Estimated by a model fitted to DFT

crystal & symmetry & system & theory & remark & result \\
\hline
Ge & Fd-3m & P on Ge moving with a neighbouring V_Ge with charge +1, diamond-cubic & surrogate r2SCAN & - & hopping barrier for long-range diffusion 1.42 eV \\
zinc-blende SiGe & - & complex of In substituting for Si and Mn replacing a Ge atom, an ordered alloy & surrogate HSE06 & - & pair binding energy (In_Si(-1) + Mn_Ge(+1) → In_Si–Mn_Ge(0)) 0.73 eV \\
zinc-blende GaAs & F-43m & 1NN complex of a single Cl atom replacing As with a single As atom replacing Ga & ML-HSE06 & - & binding energy (positive if they attract) (As_Ga(0) + Cl_As(+2) → As_Ga–Cl_As(+2)) 1.24 eV \\
wurtzite GaN & - & Si replacing a Ga atom beside Ag on the Ga site & ML-estimated HSE06 & - & binding energy (positive if they attract) (Fermi level at mid-gap) 1.08 eV \\
SrTiO3 & I4/mcm & N_int, q = -3, tetragonal & ML-predicted r2SCAN & - & migration energy 1.64 eV \\
monoclinic HfO2 & P21/c & interstitial Mn beside a Fe atom occupying a Hf site & estimated HSE06 & - & binding energy when E_F lies at mid-gap 1.49 eV \\
A-type La2O3 & - & In on La's site next to Sr on La's site & surrogate HSE06 & - & neutral-state association energy 0.35 eV \\
2H-AlN & - & interstitial vanadium next to aluminum-site hafnium & ML-estimated HSE06 hybrid DFT & - & complex binding energy ((Hf(Al)–vanadium(i))^3+ from Hf(Al)^+ + vanadium(i)^2+, energy released on pairing) -0.9 eV \\
3C-SiC & - & Al atom occupying a C site next to an extra, interstitial N atom & surrogate HSE06 & - & binding energy (positive if they attract) (Fermi level at mid-gap) 1.45 eV \\
bcc Nb & - & I on Nb moving with a neighbouring V_Nb & ML-estimated r2SCAN & - & hopping barrier for long-range diffusion 1.2 eV \\
anatase TiO2 & - & F replacing an O atom next to interstitial Cr & ML-predicted HSE06 & shallow levels aren't counted & E(+3/+2) − E_VBM 2.6 eV \\
HfSiO4 & I41/amd & Sr on Hf's site next to interstitial Hf & ML-estimated HSE06 & - & charge-conserving binding energy for Sr_Hf(-2) + Hf_i(-1) → Sr_Hf–Hf_i(-3) -0.02 eV \\
2H-MoS2 & P63/mmc & 1NN complex of the Mg_Mo substitutional defect with the Sn_Mo substitutional defect & estimated HSE06 & - & charge-conserving binding energy for Mg_Mo(-1) + Sn_Mo(-1) → Mg_Mo–Sn_Mo(-2) 0.51 eV \\
α-quartz SiO2 & - & single Li interstitial next to F at an interstitial site & ML-estimated HSE06 & - & binding energy (positive if they attract) (F_i(0) + Li_i(+1) → F_i–Li_i(+1)) 0.21 eV \\
wurtzite ZnO & - & Al occupying one Zn site and the Nb_Zn substitutional defect side by side & estimated HSE06 & shallow levels aren't counted & thermodynamic charge transition level (+3/+2) from the valence band 1.62 eV \\
B3 AlAs & - & one Li atom in place of a host Al atom with the V_Al defect as its nearest neighbour & surrogate HSE06 & - & fixed-charge binding energy (q = -4) -1 eV \\